Learned estimates of DFT results for materials that may not exist:

With ML-r2SCAN+rVV10, we obtain for ScB$_{3}$S$_{6}$ (space group P$\bar{6}$c2, #188) an electron effective mass m* of 1.19 m_0.